Estimated by a model fitted to DFT

crystal  symmetry  case  functional  remark  result
rutile SnO2  -  nearest-neighbor pair of a Re_Sn substitution and Mo substituting for Sn  surrogate HSE06  -  E_B (neutral) 0.28 eV
baddeleyite-type HfO2  -  Ag on Hf's site next to Ag on Hf's site  ML-HSE06  -  stabilization energy of the pair in Ag_Hf(-1) + Ag_Hf(0) → Ag_Hf–Ag_Hf(-1) 0.92 eV
monoclinic ZrO2  P21/c  complex of one Sn atom in place of a host Zr atom and the Cu_i defect at nearest-neighbour separation  ML-estimated HSE06  shallow levels aren't counted  thermodynamic charge transition level (+2/+1) from the valence band 2.37 eV
α-quartz SiO2  -  substitutional B on the Si site in the first coordination shell of Cu at an interstitial site  ML-predicted HSE06  -  binding energy (positive if they attract) (B_Si(0) + Cu_i(+1) → B_Si–Cu_i(+1)) 2.52 eV
monoclinic Ga2O3  -  Mo on Ga's site next to W on Ga's site  estimated HSE06  -  Fermi-level-dependent binding energy at mid-gap -0.66 eV
theta-Al2O3  C2/m  Ti on Al's site next to W on Al's site  surrogate HSE06  shallow levels aren't counted  (+4/+3) level measured from the valence band maximum 1.22 eV
litharge-type SnO  -  Cl_O substitutional defect paired with interstitial Co at nearest-neighbour distance  ML-HSE06  -  pair binding energy at total charge +2 -0.25 eV
diamond  -  substitutional O on the C sublattice paired with interstitial Cu  ML-HSE06  shallow levels aren't counted  transition level above valence band (0/-1) 3.2 eV
BN  -  mobile interstitial Ge with charge +2, zinc-blende  surrogate r2SCAN  -  migration energy 2.37 eV
Hf0.5Zr0.5O2 in hafnia's polar orthorhombic form, with Hf and Zr in alternate (001) planes  -  Mn atom at an interstitial site, q = +3  ML-estimated HSE06  -  migration energy 2.19 eV
bixbyite In2O3  Ia-3  complex of a missing In atom and the In vacancy  surrogate HSE06  -  binding energy (positive if they attract) (between neutral defects) 1.31 eV